# Learned estimates of DFT results for known or invented materials (not first-principles results)

Formula	Theory	Remark	Electron barrier [eV]
Nb$_{3}$Sn contact on GaN(000-1)	ML-r2SCAN with HSE06 band edges	this method failed a lab check	0.80